Estimated by a model fitted to DFT

1. Th(111) on a CoGa3(001) substrate: ML-estimated r2SCAN+rVV10 work of interfacial separation 3.14 J/m²
2. P3121 IrGe4(10-10) on P63/mmc Mg(10-10): ML-estimated r2SCAN+rVV10 work of interfacial separation 1.72 J/m²
3. Ca2GeO4(100) on a Pr2O2S(0001) substrate: ML-estimated r2SCAN+rVV10 work of interfacial separation 0.93 J/m²
4. Cs2HgO2(001) on a K2SnCl6(100) substrate: ML-estimated r2SCAN+rVV10 work of interfacial separation 0.23 J/m²
5. Fm-3m Co2FeAl(110) on C2/m Pt3Si(10-1): ML-estimated r2SCAN+rVV10 work of interfacial separation 3.79 J/m²
6. Pnma SrRuO3(010) on Fm-3m Rh2P(100): ML-estimated r2SCAN+rVV10 work of interfacial separation 3.45 J/m²
7. LaBO3(100) on a TeO3(0001) substrate: ML-estimated r2SCAN+rVV10 work of interfacial separation 1.58 J/m²
8. Ni(001) bonded to aluminium diboride-type MgB2(10−11): ML-estimated r2SCAN+rVV10 (remark: this method has passed no lab check, and failed one on pairs that react) work of separation (WoS) 4.25 J/m²
9. Dy(0001) on a NiAl(110) substrate: ML-estimated r2SCAN+rVV10 work of interfacial separation 2.9 J/m²
10. 6H SiC(10-10) on P63mc GaN(10-10): ML-estimated r2SCAN+rVV10 work of interfacial separation 4.09 J/m²
11. RbAlF4(001) on a hexagonal CdSe(11-20) substrate: ML-estimated r2SCAN+rVV10 work of interfacial separation 0.15 J/m²
12. KHoS2(10-11) on a rhombohedral Al2O3(11-23) substrate: ML-estimated r2SCAN+rVV10 work of interfacial separation 1.05 J/m²
13. Nb3S4(10-10) on a MgTe2(100) substrate: ML-estimated r2SCAN+rVV10 (remark: this method failed a lab check: work of separation) work of interfacial separation 1.23 J/m²
14. Ir(111) on a Th(111) substrate: ML-estimated r2SCAN+rVV10 work of interfacial separation 4.97 J/m²
15. R-3m LiPb(01-12) on P6/mmm ScB2(10-11): ML-estimated r2SCAN+rVV10 work of interfacial separation 1.67 J/m²
16. P-62m Pd2Si(0001) on Pm-3m VTc(111): ML-estimated r2SCAN+rVV10 work of interfacial separation 4.02 J/m²